| formula | method | remark | Ec − EF at the interface [eV] |
|---|---|---|---|
| film of YH2 (111) on BeTe (110) | ML-r2SCAN+rVV10 with HSE06 band edges | this method failed a lab check | 1.0 |